ML-DFT (r2SCAN) gives W2Rh3Pt9Ru3Al5 (Pm-3m, cubic) a transverse speed of sound of 2.75 km/s.